Machine-learning estimates for real and hypothetical materials (not simulated directly)

- aluminum tin nitride Al₇SnN₂ (P4/mmm, No. 123): ML-r²SCAN bulk modulus 110 GPa